Output of a DFT surrogate for known or invented materials (not simulated directly)

We ran ML-DFT (r2SCAN) on Ti2PtGa in I4/mmm, no. 139 and found that its plasma frequency is 4.18 eV.
We ran ML-r2SCAN+rVV10 on Ba4SnSb in I4_1/amd, no. 141 and found that its plasma frequency is 1.78 eV.
We ran ML-DFT (r2SCAN) on NiRh2Cu in P4mm, no. 99 and found that its plasma frequency is 5.39 eV.
We ran ML-DFT (r2SCAN) on SiMo5Au4 in P4/mmm and found that its plasma frequency is 4.78 eV.
We ran ML-DFT (r2SCAN) on La2YHf4Zr4N11 in R3m, no. 160 and found that its plasma frequency is 5.07 eV.
We ran ML-DFT (r2SCAN) on HfSc6Ga5 in P2/m, no. 10 and found that its plasma frequency is 2.60 eV.
When Mo4Te3 in Pmm2, no. 25 is calculated with ML-r2SCAN+rVV10, the plasma frequency is 2.34 eV.
When Sc4Ru3In in P4/mmm, no. 123 is calculated with ML-DFT (r2SCAN), the plasma frequency is 4.53 eV.
We ran ML-DFT (r2SCAN) on Ni4InSn6 in I-42m, no. 121 and found that its plasma energy ħω_p (r2SCAN) is 4.41 eV.
When Ca3Mg3Pt4Au2 in P2, no. 3 is calculated with ML-DFT (r2SCAN), the plasma frequency is 3.77 eV.
When Rh2AgB in R3m is calculated with ML-DFT (r2SCAN), the plasma frequency is 5.96 eV.
We ran ML-DFT (r2SCAN) on ZnGe2P in Pmm2 and found that its plasma frequency is 3.94 eV.
We ran ML-DFT (r2SCAN) on Ca2Rh2GaPb3 in Cm and found that its plasma frequency is 3.87 eV.
When Sc2PdW3 in Fmmm is calculated with ML-DFT (r2SCAN), the plasma frequency is 3.85 eV.
When La2Mg6InPt in Fm-3m, no. 225 is calculated with ML-DFT (r2SCAN), the plasma frequency is 2.93 eV.
When CaMgAu2Al in I-4m2 is calculated with ML-DFT (r2SCAN), the plasma frequency is 6.03 eV.
When Mg2Au6Sn in C2/m is calculated with ML-DFT (r2SCAN), the plasma frequency is 6.23 eV.
When Ir2BeSi in Fm-3m is calculated with ML-DFT (r2SCAN), the plasma frequency is 4.11 eV.
We ran ML-r2SCAN+rVV10, from the Fermi surface on Na6WAl2 in R-3m, no. 166 and found that its mean plasma energy ħω_p is 3.22 eV.
When Ti4CuSnC2 in R3m, no. 160 is calculated with ML-DFT (r2SCAN), the plasma frequency is 3.26 eV.
We ran ML-DFT (r2SCAN) on NbAu2Al in Pnma, no. 62 and found that its plasma frequency is 3.00 eV.
We ran ML-DFT (r2SCAN) on Co4Ni in P2/m, no. 10 and found that its plasma frequency is 6.92 eV.
We ran ML-DFT (r2SCAN) on Sc6AuGa5 in P6_3mc, no. 186 and found that its plasma frequency is 2.34 eV.
When Tl6GeC2 in Pmma, no. 51 is calculated with ML-DFT (r2SCAN), the plasma frequency is 3.31 eV.
We ran ML-DFT (r2SCAN) on InVRu in P4/nmm, no. 129 and found that its plasma frequency is 2.78 eV.
When Er3Zn7Ga4 in C2/m, no. 12 is calculated with ML-DFT (r2SCAN), the plasma frequency is 3.76 eV.
We ran ML-DFT (r2SCAN) on La2Al12Ir7 in P-6, no. 174 and found that its plasma frequency is 2.89 eV.
When BaCr9SnPt14 in P2/m is calculated with ML-DFT (r2SCAN), the plasma frequency is 2.03 eV.
When Lu5CoIn4 in P4/mmm, no. 123 is calculated with ML-DFT (r2SCAN), the plasma frequency is 3.66 eV.
When Hf2MoIr in Fm-3m, no. 225 is calculated with ML-DFT (r2SCAN), the plasma frequency is 5.40 eV.
When TiCu7Pd18Au9 in P-3m1, no. 164 is calculated with ML-DFT (r2SCAN), the plasma frequency is 4.23 eV.
We ran ML-DFT (r2SCAN) on BaSr4V in I-42m and found that its plasma frequency is 1.41 eV.